Formula & Symmetry & Case & Method & Remark & Result \\
\hline
LiO$_2$Ta & P6$_3$/mmc & Mg$_{i}$ defect, under the most favorable growth conditions for the defect & ML-r²SCAN with HSE06 band edges & further charges may be stable & formation energy with Fermi level in mid gap 5.7 eV \\
CuPt$_2$S$_4$ & P2/m & F$_{S}$ defect, under the most favorable growth conditions for the defect & ML-r²SCAN with HSE06 band edges & further charges may be stable & formation energy with Fermi level in mid gap 1.0 eV \\
ordered MgTe$_{0.5}$Se$_{0.5}$ & R3m & N$_{Te}$ defect & an ML model of the study of a defect (r²SCAN+rVV10, against HSE06's band edges, with one trapped carrier's self-interaction removed) & further charges may be stable & defect's formation energy in mid-gap, under the growth that favours it 1.4 eV \\
Ga3AlSb4 & P-43m & interstitial H & an ML model of the study of a defect (r²SCAN+rVV10, against HSE06's band edges) & further charges may be stable & defect's formation energy in mid-gap, under the growth that favours it 1.9 eV \\
C$_{16}$H$_{20}$N$_2$O$_6$ & P-1 & Cl$_{O}$ defect, under the most favorable growth conditions for the defect & ML-r²SCAN with HSE06 band edges & further charges may be stable & formation energy with Fermi level in mid gap 1.7 eV \\
BrCuHgSe & Pmma & H$_{i}$ defect & an ML model of the study of a defect (r²SCAN, against HSE06's band edges) & further charges may be stable & defect's formation energy in mid-gap, under the growth that favours it 1.4 eV \\
CaO$_3$Zn$_2$ & Imm2 & V$_{Zn}$ defect, under the most favorable growth conditions for the defect & ML-r²SCAN with HSE06 band edges & further charges may be stable & formation energy with Fermi level in mid gap 3.2 eV \\
CuMg2GaS4 & I-42m & interstitial H, in the growth that favours it most & ML-r²SCAN with HSE06 band edges & further charges may be stable & formation energy with Fermi level in mid gap 1.8 eV \\
post-titanite CaGe$_2$O$_5$ & - & Li$_{i}$ defect, under the most favorable growth conditions for the defect & ML-r²SCAN with HSE06 band edges & further charges may be stable & formation energy with Fermi level in mid gap 0.6 eV \\
zirconium tungstate & C2/m & zirconium-site vanadium, under the most favorable growth conditions for the defect & ML-r²SCAN+rVV10 with HSE06 band edges & further charges may be stable & formation energy with Fermi level in mid gap 0.5 eV \\
magnesium silicon phosphide & Pna2$_1$ & Al$_{Mg}$ defect, under the most favorable growth conditions for the defect & ML-r²SCAN with HSE06 band edges & further charges may be stable & formation energy with Fermi level in mid gap 0.2 eV \\
MgCd3Se4 & P-43m & Li on Cd's site, in the growth that favours it most & ML-r²SCAN+rVV10 with HSE06 band edges & further charges may be stable & formation energy with Fermi level in mid gap 0.4 eV \\
ordered Cd$_{0.5}$Zn$_{0.5}$S & P-4m2 & H$_{i}$ defect & an ML model of the study of a defect (r²SCAN, against HSE06's band edges) & further charges may be stable & defect's formation energy in mid-gap, under the growth that favours it 1.5 eV \\
Al$_2$BiP & I-42d & F$_{i}$ defect & an ML model of the study of a defect (r²SCAN+rVV10, against HSE06's band edges) & further charges may be stable & defect's formation energy in mid-gap, under the growth that favours it 1.6 eV \\
SnGeSe2 & Cm & Ge on Se's site, in the growth that favours it most & ML-r²SCAN+rVV10 with HSE06 band edges & further charges may be stable & formation energy with Fermi level in mid gap 1.2 eV \\
triclinic magnesium pyrovanadate & - & N$_{i}$ defect, under the most favorable growth conditions for the defect & ML-r²SCAN with HSE06 band edges & further charges may be stable & formation energy with Fermi level in mid gap 4.4 eV \\
Bi$_2$OSe$_2$ & R3m & Se$_{Bi}$ defect, under the most favorable growth conditions for the defect & ML-r²SCAN+rVV10 with HSE06 band edges & further charges may be stable & formation energy with Fermi level in mid gap 1.1 eV \\
Rb4Na2BiSb & P-6m2 & Cs on Rb's site, in the growth that favours it most & ML-r²SCAN with HSE06 band edges & further charges may be stable & formation energy with Fermi level in mid gap 0.1 eV \\
Ba$_4$O$_{10}$Ti$_3$ & Fmm2 & Zn$_{i}$ defect & an ML model of the study of a defect (r²SCAN, against HSE06's band edges, with one trapped carrier's self-interaction removed) & further charges may be stable & defect's formation energy in mid-gap, under the growth that favours it 1.8 eV \\
sodium disilicate & Cmme & O$_{i}$ defect, under the most favorable growth conditions for the defect & ML-r²SCAN with HSE06 band edges & further charges may be stable & formation energy with Fermi level in mid gap 2.3 eV \\
CoV$_2$O$_6$·2H$_2$O & Pnma & native vanadium interstitial, under the most favorable growth conditions for the defect & ML-r²SCAN with HSE06 band edges & further charges may be stable & formation energy with Fermi level in mid gap 2.7 eV \\
Li$_4$MoO$_5$ & P-1 & N$_{O}$ defect, under the most favorable growth conditions for the defect & ML-r²SCAN with HSE06 band edges & further charges may be stable & formation energy with Fermi level in mid gap 2.1 eV \\
ordered Hg$_{0.5}$Cd$_{0.25}$Zn$_{0.25}$S & I-42m & Li$_{Hg}$ defect, under the most favorable growth conditions for the defect & ML-r²SCAN with HSE06 band edges & further charges may be stable & formation energy with Fermi level in mid gap 0.3 eV \\
Ba$_2$P$_2$Te$_6$ & P2$_1$/c & I$_{Te}$ defect, under the most favorable growth conditions for the defect & ML-r²SCAN+rVV10 with HSE06 band edges & further charges may be stable & formation energy with Fermi level in mid gap 1.4 eV \\